# Estimates from a network trained on simulations for materials that may not exist

When a film of lead(111) on Zr-ended strontium zirconate (101) (orthorhombic perovskite type) is calculated with ML-r2SCAN+rVV10 with HSE06 band edges, the electron barrier is 1.97 eV.
We ran ML-r2SCAN+rVV10 with HSE06 band edges on a film of osmium(0001) on sodium chloride (110) (rock salt type) and found that its electron barrier is 2.84 eV.
When a film of scandium(0001) on zirconia(001) (tetragonal zirconia structure) is calculated with ML-r2SCAN+rVV10 with HSE06 band edges, the electron barrier is 0.83 eV.
When a film of CuPd(110) on alumina(0001) (corundum structure) is calculated with ML-r2SCAN+rVV10 with HSE06 band edges, the electron barrier is 5.45 eV.
We ran ML-r2SCAN+rVV10 with HSE06 band edges on a film of iridium(111) on yttrium oxide (110) (bixbyite type) and found that its electron barrier is 2.86 eV.
When a film of osmium(0001) on strontium molybdate (001) (scheelite type) is calculated with ML-r2SCAN+rVV10 with HSE06 band edges, the electron barrier is 1.17 eV.
When a film of cerium(111) on gallium oxide (010) (β-gallia structure) is calculated with ML-r2SCAN+rVV10 with HSE06 band edges, the electron barrier is 0.37 eV.
When a film of titanium nitride (001) on barium tungstate (101) (scheelite type) is calculated with ML-r2SCAN+rVV10 with HSE06 band edges, the electron barrier is 1.13 eV.